1. Mn-Pt-Zn compound MnPtZn2 (Pmmn): ML-r2SCAN meta-GGA interband ε2 at 2 eV 19